Calculated results with some random noise added

| Formula | System | Method | +2/+1 transition level relative to the CBM (downward) [eV] |
|---|---|---|---|
| diamond (C) | magnesium at a carbon site paired with tin on the carbon site | approximate HSE06 | 4.99 |